Within ML-r2SCAN, a dilute Rh solute in Cu [Fm-3m] is found to have a solution enthalpy referenced to the pure solute element of 0.00 eV.

Cu3Se [Immm] was studied in ML-r2SCAN, where its enthalpy of formation equals -0.01 eV/atom.

Within ML-r2SCAN, Li4Sr2CaGe2N6 [C2/m] is found to have a shear modulus of 64 GPa.

Y4SiN2 [Cmcm] was studied in ML-PBEsol, where its incompressibility equals 111 GPa.